Estimates for ideal, clean interfaces

## hexagonal Nb5N6 (0001)/TiO2 (101) (P42/mnm) interface
ML-r2SCAN+rVV10 results
remark: this method failed a lab check: work of separation
work of separation: 2.5 J/m2

## monoclinic InNbO4 (110)/half-Heusler TaRuSb (110) interface
ML-r2SCAN+rVV10 results
work of separation: 1.7 J/m2

## hexagonal V2AlC (0001)/tetragonal AgLaOS (001) interface
ML-r2SCAN+rVV10 results
remark: this method failed a lab check: work of separation
work of separation: 2.1 J/m2

## Y (0001)/rutile-type MgF2 (100) interface
ML-r2SCAN+rVV10 results
remark: this method failed a lab check: a work of adhesion's change between two substrates
work of separation: 0.8 J/m2

## body-centered tetragonal In (110)/orthorhombic Gd3NbO7 (010) interface
ML-r2SCAN+rVV10 results
remark: this method failed a lab check: work of separation
work of separation: 0.8 J/m2

## Ir (111)/molybdenum disilicide-type MoSi2 (001) interface
ML-r2SCAN+rVV10 results
remark: this method has passed no lab check, and failed one on pairs that react
work of separation: 4.8 J/m2

## orthorhombic SrSn (111)/hexagonal Hf2S (10-12) interface
ML-r2SCAN+rVV10 results
work of separation: 1.9 J/m2

## tetragonal Ti4O5 (101)/rhombohedral RbHoO2 (10-14) interface
ML-r2SCAN+rVV10 results
remark: this method failed a lab check: work of separation
work of separation: 2.2 J/m2

## M'-GdTaO4 (001)/rhombohedral IrF3 (01-12) interface
ML-r2SCAN+rVV10 results
work of separation: 1.9 J/m2

## B2 TiTc (100)/cubic BP (100) interface
ML-r2SCAN+rVV10 results
remark: this method failed a lab check: work of separation
work of separation: 5.9 J/m2

## hexagonal V2AlC (0001)/pyrite-type PdAs2 (100) interface
ML-r2SCAN+rVV10 results
work of separation: 3.7 J/m2

## orthorhombic IrGe (001)/fcc Cu (110) interface
ML-r2SCAN+rVV10 results
work of separation: 2.9 J/m2